Rough figures, taken from calculations and perturbed at random.

For Cd in place of Al or Ga at the interface of Al0.25Ga0.75N on GaN(0001) (2.85×10¹⁴ per cm²), the dopant energy at the interface relative to that in bulk GaN at the approximate HSE06 level of theory is -0.05 eV.
We report the approximate HSE06 metastable E(0/-) - E_VBM for a complex of a Si-for-Zr substitution and a Si-for-Zr substitution in m-zirconia as about 4.78 eV.
If approximate r2SCAN is used for vacancy-assisted diffusion of substitutional Pd on Rh sites in cubic rhodium (Rh) (Fm-3m, fcc), the resulting solute–vacancy binding energy E_b (E_b > 0 for attraction) is about 0.1 eV.
For hexagonal Tc(0001) on rhombohedral SmSI(0001) (remark: this method failed a lab check: a barrier's change between two metals on one substrate; 4f levels left out), the p-type Schottky barrier height expected from approximate r²SCAN+rVV10 with HSE06 band edges is 2.91 eV.
Property: E_seg relative to the bulk; system: substitutional Sb on Si site 1 of plane 2, with 4 Si nearest neighbors, in sample 2 of an amorphous Co0.50Si0.50 contact to Si; approximate r²SCAN (VASP, relaxed) value: -1.11 eV.
With approximate HSE06, the E_bind (neutral pair from neutral constituents, energy cost of separating the pair) for Ag on Zn's site next to Al on Zn's site in zinc-blende ZnS (F-43m) is about 2.93 eV.
[approximate r2SCAN] The E(2-/3-) - E_VBM for a complex of a Zn-for-Al substitution and a N vacancy defect in wurtzite aluminum nitride (P6_3mc) (remark: at or just beyond a band edge in HSE06) is 4.74 eV.
What does approximate HSE06 give for the E_bind (Ti_Hf^+ + Y_Hf^0 -> (Ti_Hf–Y_Hf)^+, energy cost of separating the pair) of Ti on Hf's site next to Y on Hf's site in HfO2 (Pca21) (remark: the host may rearrange around Ti_Hf–Y_Hf(+1))? 0.7 eV.
Approximate r2SCAN | S_i diffusion in tetragonal titanium dioxide (TiO2) (I4_1/amd, anatase, doubly positive) | E_mig for 3D diffusion | about 1.46 eV
In the approximate r2SCAN description of a solid solution of titanium in cobalt at a temperature of 650 K, the grain boundary segregation free energy is -0.5 eV.
If approximate HSE06 is used for a complex of a Na-for-Sr substitution and a H interstitial in antiferrodistortive strontium titanate (remark: sensitive to the host's soft mode; the perfect host can distort, which the reference lacks), the resulting E_bind (neutral pair from neutral constituents, energy cost of separating the pair) is 3.34 eV.
For the E_bind (N_O^2+ + Li_i^+ -> (N_O–Li_i)^3+, energy cost of separating the pair) for a complex of a N-for-O substitution and a Li interstitial in monoclinic hafnium oxide (P2_1/c), the approximate r2SCAN value is about -0.54 eV.
Modelling Fd-3m Si(100) on I41/a BaMoO4(001) with approximate r²SCAN+rVV10 with HSE06 band edges, one finds that the valence band offset ΔE_v (positive if lower in BaMoO4) is about 4.9 eV.
In the approximate r²SCAN+rVV10 with HSE06 band edges description of hexagonal PtSn(10-10) on GaSe(0001) [P6_3/mmc] (remark: this method failed a lab check: a barrier's change between two metals on one substrate), the n-type Schottky barrier height is about 1.0 eV.
The approximate r2SCAN number for the dopant energy at the interface relative to that in bulk AlN of Te in place of N at the interface of AlN on GaN(0001) (2.85×10¹⁴ per cm²) is -1.31 eV.
